Machine-learning estimates for real and hypothetical materials

MoTcBr7 [P21/m], (10-1) surface / ML-r2SCAN+rVV10 / ionization energy: 6.36 eV
(0001) Dy2SiBr2 surface [P-3m1, No. 164] / ML-r2SCAN+rVV10 (remark: 4f levels left out) / ionization energy: 4.70 eV
(102) Mg2GaPN4 surface [I-42m, No. 121] / ML-r2SCAN+rVV10 / ionization energy: 4.76 eV
(010) BiSbO3 surface [Pnnm, No. 58] / ML-r2SCAN / ionization energy: 5.41 eV
(001) RaCaGaF7 surface [P2/c, No. 13] / ML-r2SCAN / ionization energy: 7.67 eV
manganotantalite (MnTa2O6), (100) slab / ML-r2SCAN / ionization energy: 4.42 eV
(11-20) GaAs surface [P6_3mc, No. 186] / ML-r2SCAN+rVV10 / ionization energy: 5.19 eV
(100) SnIrTe surface [P2_1/c, No. 14] / ML-r2SCAN+rVV10 / ionization energy: 5.11 eV
(01-12) LuLiO2 surface [R-3m, No. 166] / ML-r2SCAN / ionization energy: 5.00 eV
(100) SrAg(CO3)2 surface [C2/c, No. 15] / ML-r2SCAN / ionization energy: 6.50 eV
(010) SrFeTeO6 surface [P-1, No. 2] / ML-r2SCAN / ionization energy: 5.53 eV
(100) MgGa2SiAs4 surface [I-4, No. 82] / ML-r2SCAN / ionization energy: 5.06 eV
(001) CuAlF5 surface [Immm, No. 71] / ML-r2SCAN / ionization energy: 8.39 eV
(210) Ca12Si3O16(OH)4 surface [P-42_1c, No. 114] / ML-r2SCAN / ionization energy: 4.60 eV
KCa2AlTe4 [P2/m], (111) surface / ML-r2SCAN+rVV10 / ionization energy: 4.55 eV
CuAl4As3S2 [I-4m2], (100) surface / ML-r2SCAN / ionization energy: 5.27 eV
(10-10) Sr2Cr5SbO12 surface [P-3m1, No. 164] / ML-r2SCAN / ionization energy: 4.27 eV
(110) In3AlO6 surface [Cmmm, No. 65] / ML-r2SCAN / ionization energy: 6.31 eV
(211) LaScO3 surface [Pm-3m, No. 221] / ML-r2SCAN / ionization energy: 5.68 eV
(011) Mg2Cd8Sb3As17 surface [C2, No. 5] / ML-r2SCAN+rVV10 / ionization energy: 4.80 eV
(100) Fe3VSe4 surface [P-4, No. 81] / ML-r2SCAN+rVV10 / ionization energy: 5.07 eV
(132) Ba2HgAsP surface [Cmc2_1, No. 36] / ML-r2SCAN+rVV10 / ionization energy: 3.17 eV
Sr2TiO4 [Fmm2], (010) surface / ML-PBEsol / ionization energy: 3.96 eV
(110) SrMg40Zn7N32 surface [Imm2, No. 44] / ML-r2SCAN / ionization energy: 3.36 eV